the (001) tetragonal NdPd2Si2 surface (#139) was studied in ML-RPBE, where its ΔE_CH3* (RPBE) equals 0.48 eV.
Within ML-RPBE, the (31-1) monoclinic Hf2Sc2N3 surface (#12) is found to have a ΔE_H2O* (RPBE) of -0.68 eV.